Compound; Symmetry; Case; Method; Remark; Result
rhombohedral Zr3Ge9N16; R-3; (21-31) surface plane, from the bulk band edges; ML-r2SCAN; -; ionization potential 5.8 eV
Sr2CaMgSe4; P2/m; -; ML-r2SCAN+rVV10; -; mean electron effective mass 0.4 electron masses
Bi0.65Mg0.35O1.325 glass; -; -; ML-r2SCAN+rVV10; a learned potential made the glass; formation energy -1.7 eV/atom
Ru3Bi gate electrode on a-SiO2; -; -; ML-r2SCAN; a learned potential made the glass; unrelaxed work of separation 0.0 J/m²
monoclinic Mo2TiTe6; C2/m; -; ML-r2SCAN+rVV10; -; estimated band gap 0.0 eV
monolayer GaTe on NiSi2(110); -; -; ML-r2SCAN+rVV10 with HSE06 band edges; this method failed a lab check; electron barrier 0.9 eV
non-crystalline B17Fe75W8; -; -; ML-r2SCAN; a learned potential made the glass; formation energy 0.1 eV/atom
cubic AgS2; Pa-3; -; ML-r2SCAN+rVV10; -; estimated band gap 0.0 eV
monoclinic ZrS3(001)/tetragonal BaTiO3(110), lattice match 3; -; -; ML-r2SCAN+rVV10; this method failed a lab check; work of separation 0.3 J/m²
orthorhombic MgSc2Se4 (magnesium scandium selenide); Pnma; (101) surface plane; ML-r2SCAN; -; surface energy 0.6 J/m²
AlOxNy glass (N/(N+O) = 0.17); -; -; ML-r2SCAN; a learned potential made the glass; estimated gap with tail states 3.3 eV
monolayer MoS2 on In(101); -; -; ML-r2SCAN+rVV10; -; unrelaxed work of separation 0.5 J/m²
non-crystalline In82P18; -; -; ML-r2SCAN+rVV10; a learned potential made the glass; density 6.3 g/cm³
tetragonal Mg2Ca2GeSi; P4mm; substitutional C impurity at the Ge site, growth conditions most conducive to defect formation; ML-r2SCAN with HSE06 band edges; further charges may be stable; formation energy with Fermi level in mid gap 1.7 eV
monoclinic RhSbAs; P2_1/c; substitutional Ge impurity at the As site, growth conditions most conducive to defect formation; ML-r2SCAN with HSE06 band edges; further charges may be stable; formation energy with Fermi level in mid gap 0.3 eV
orthorhombic Sr2GeSe4; Ama2; (010) surface plane; ML-r2SCAN+rVV10; -; surface energy 0.5 J/m²